Surrogate-model predictions

formula & case & functional & migration barrier [eV] \\
\hline
orthorhombic YF3 & interstitial S (S_i) diffusion, charge state -2 & ML-estimated r2SCAN meta-GGA & 1.19 \\